Properties predicted by machine learning.

ML-r²SCAN predicts that crystalline Lu on a-Al<sub>2</sub>O<sub>3</sub> (remark: a learned potential made the glass; this method failed a lab check) has a gate electrode EWF of 3.32 eV.

ML-r²SCAN predicts that TiPd on a-HfO<sub>2</sub> (remark: a learned potential made the glass; this method failed a lab check) has a gate electrode EWF of 3.75 eV.

ML-r²SCAN gives Al<sub>3</sub>Ca on a-HfO<sub>2</sub>, interfacial oxygen 4.5 nm⁻² (remark: a learned potential made the glass; this method failed a lab check) a gate electrode EWF of 3.38 eV.

ML-r²SCAN gives largely disordered ZnTa on a-HfO<sub>2</sub>, interfacial oxygen 4.5 nm⁻² (remark: a learned potential made the glass; this method failed a lab check) a gate electrode EWF of 4.04 eV.

ML-r²SCAN predicts that Re<sub>3</sub>W on a-ZrO<sub>2</sub> (remark: a learned potential made the glass; this method failed a lab check) has a gate electrode EWF of 4.20 eV.

ML-r²SCAN gives crystalline Rh3TaC4 on amorphous ZrO2 (remark: a learned potential made the glass; this method failed a lab check) a gate electrode EWF of 4.23 eV.

ML-r²SCAN predicts that crystalline NbZr on a-ZrO<sub>2</sub> (remark: a learned potential made the glass; this method failed a lab check) has a gate electrode EWF of 3.65 eV.

ML-r²SCAN predicts that Al<sub>3</sub>Cr on a-ZrO<sub>2</sub>, interfacial oxygen 4.5 nm⁻² (remark: a learned potential made the glass; this method failed a lab check) has a gate electrode EWF of 3.62 eV.

ML-r²SCAN gives crystalline W3HfN4 on amorphous HfSiO4 (remark: a learned potential made the glass; this method failed a lab check) a gate electrode EWF of 4.80 eV.

ML-r²SCAN predicts that largely disordered LuPt on a-SiO<sub>2</sub> (remark: a learned potential made the glass; this method failed a lab check) has a gate electrode EWF of 3.40 eV.

ML-r²SCAN predicts that crystalline MnTi on a-HfSiO<sub>4</sub> (remark: a learned potential made the glass; this method failed a lab check) has a gate electrode EWF of 4.00 eV.

ML-r²SCAN predicts that largely disordered AlCd on a-Al<sub>2</sub>O<sub>3</sub> (remark: a learned potential made the glass; this method failed a lab check) has a gate electrode EWF of 3.66 eV.